Compound	Space group	System	Method	Remark	Result
MgTi2O5	P21	-	ML-r2SCAN	-	hole mass 3.7 m₀
TiTe$_{2}$ contact to 1L-BiOBr	-	-	ML-r2SCAN+rVV10 with HSE06 band edges	this method failed a lab check	n-SBH 0.13 eV
La$_{2}$Cu$_{2}$NiHgO$_{7}$	#2	-	ML-HSE06	-	high-frequency relative permittivity 4.91
CaSrPI	#160	-	ML-r2SCAN+rVV10	-	conduction-band effective mass 0.46 m₀
FeCo$_{6}$Ga$_{3}$(10-2) surface	#11	-	ML-r2SCAN	-	workfunction 4.71 eV
Na6Lu8Ti3Cu3O22	P1	-	ML-r2SCAN	-	bulk elastic modulus 110 GPa
VMo$_{2}$Se$_{4}$	#15	-	ML-r2SCAN	-	conduction-band effective mass 2.59 m₀
Cs$_{7}$SbTe$_{2}$	#71	interstitial H atom (H$_\text{i}$)	ML-HSE06	further charges may be stable	acceptor ionization energy (0/-1) 1.00 eV
CeOsAsSc	#129	-	ML-r2SCAN+rVV10	-	modulus of elasticity in shear 50 GPa
La$_{7}$Sc$_{2}$Al$_{8}$Bi$_{3}$O$_{30}$(10-11) surface	#146	from the bulk band edges	ML-r2SCAN	-	E$_{vac}$ − E$_{VBM}$ 6.09 eV
HSbS2	P21/c	-	ML-r2SCAN+rVV10	without LO-TO splitting	highest Γ-point phonon frequency 2686 1/cm
junction between InGaAs (In fraction 0.8125) and ZnSeTe (Te fraction 0.125), strained to AlP (110)	-	-	ML-HSE06 + SOC	this method failed a lab check	band offset VBM(In$_{0.8125}$Ga$_{0.1875}$As) − VBM(ZnSe$_{0.875}$Te$_{0.125}$) 1.02 eV
In$_{5}$Cu$_{15}$Si$_{6}$Se$_{29}$(101) surface	#1	-	ML-r2SCAN+rVV10	-	surface energy σ 0.49 J m-2
AgFe$_{5}$O$_{8}$(100) surface	#212	from the bulk band edges	ML-HSE06	-	E$_{vac}$ − E$_{VBM}$ 6.12 eV
CaPd$_{4}$Ir$_{2}$	#162	-	ML-r2SCAN	-	plasma frequency 4.24 eV
BaAl$_{4}$Cd(10-12) surface	#191	-	ML-PBEsol	-	workfunction 3.56 eV